Machine-learning estimates, not calculations

antifluorite Ir2P(111)/tetragonal CuGaSe2(110) | ML-r²SCAN+rVV10 (remark: this method failed a lab check: work of separation) | work of interfacial separation: 1.65 J/m²
P63/mmc Os(0001) on I4/mmm ZrH2(101) | ML-r²SCAN+rVV10 | work of interfacial separation: 3.61 J/m²
Im-3m K(110) on Fm-3m YB12(111) | ML-r²SCAN+rVV10 | work of interfacial separation: 1.46 J/m²
orthorhombic Pt2Ge3(100)/hexagonal Nb3S4(10-10) | ML-r²SCAN+rVV10 | work of interfacial separation: 1.8 J/m²
B2 HoRh(100)/hexagonal WC(11-20) | ML-r²SCAN+rVV10 | work of interfacial separation: 4.42 J/m²
cubic Co2MnGa(100)/tetragonal SrMoO4(001) | ML-r²SCAN+rVV10 (remark: this method failed a lab check: work of separation) | work of interfacial separation: 1.62 J/m²
Fm-3m TaN(100) on R-3m CaGa2As2(11-20) | ML-r²SCAN+rVV10 (remark: this method failed a lab check: work of separation) | work of interfacial separation: 1.33 J/m²
interface between Cu(001) and Ti-terminated 211 MAX-type Ti2SC(0001) | ML-r²SCAN+rVV10 (remark: this method has passed no lab check, and failed one on pairs that react) | work of separation (WoS): 3.94 J/m²
tetragonal Hf3Te2(001)/hcp Lu(0001) | ML-r²SCAN+rVV10 | work of interfacial separation: 1.63 J/m²
interface between Ir(001) and wurtzite-type GaN(10−10) | ML-r²SCAN+rVV10 (remark: this method failed its lab check) | work of separation (WoS): 3.02 J/m²
interface between Os(0001) and TaN-terminated ε-Fe2N-type Ta2N(11−21) | ML-r²SCAN+rVV10 (remark: this method has passed no lab check, and failed one on pairs that react) | work of separation (WoS): 5.16 J/m²
tetragonal Ti2N(110)/trigonal MgCl2(0001) | ML-r²SCAN+rVV10 (remark: this method failed a lab check: work of separation) | work of interfacial separation: 0.46 J/m²
hexagonal NbAu2(10-10)/cubic TiIr3(111) | ML-r²SCAN+rVV10 | work of interfacial separation: 5.41 J/m²
zinc-blende BeTe(111)B/monoclinic As2Te3(100) | ML-r²SCAN+rVV10 | work of interfacial separation: 0.14 J/m²
fcc Cu(110)/cubic SrCl2(110) | ML-r²SCAN+rVV10 (remark: this method failed a lab check: work of separation) | work of interfacial separation: 0.74 J/m²
hexagonal Zr(0001)/orthorhombic Cu2GeTe3(101) | ML-r²SCAN+rVV10 | work of interfacial separation: 2.57 J/m²
I4/mmm NbGa3(112) on Fd-3m YRh2(100) | ML-r²SCAN+rVV10 | work of interfacial separation: 3.54 J/m²
Fm-3m Co(111) on P-4m2 CdZnTe2(001) [zincblende (100)] | ML-r²SCAN+rVV10 (remark: this method failed a lab check: work of separation) | work of interfacial separation: 1.31 J/m²
cubic MgPd(111)/cubic ZrRh3(100) | ML-r²SCAN+rVV10 | work of interfacial separation: 3.34 J/m²
SnSe(111) [Cmcm]/cubic NaBr(100) | ML-r²SCAN+rVV10 | work of interfacial separation: 0.25 J/m²
D8m V5Si3(110)/cubic ZrN(100) | ML-r²SCAN+rVV10 | work of interfacial separation: 3.63 J/m²
rhombohedral Y2C(10-14)/α-Ta(110) | ML-r²SCAN+rVV10 | work of interfacial separation: 2.69 J/m²
cubic TaC(100)/tetragonal ZrH2(112) | ML-r²SCAN+rVV10 | work of interfacial separation: 2.15 J/m²
Fm-3m Au(111) on Pbcn CaNb2O6(100) | ML-r²SCAN+rVV10 (remark: this method failed a lab check: work of separation) | work of interfacial separation: 0.57 J/m²